## amorphous Ge–Te–S (4 at.% Ge, 36 at.% Te and 60 at.% S)
ML-r²SCAN+rVV10 results
remark: a learned potential made the glass
formation energy: 0.10 eV/atom

## amorphous Hf0.65Al0.18Si0.11Mg0.06Ox
ML-r²SCAN+rVV10 results
remark: a learned potential made the glass
formation energy: -3.52 eV/atom